CeNi₃Pt₂ intermetallic [P6/mmm], (10-10) face / ML-r²SCAN / adsorption energy of OH by r2SCAN: -2.01 eV
(20-21) Cu₃Ge₂Sb surface [P6₃/mmc] / ML-RPBE / adsorption energy of CH3 by RPBE: 0.87 eV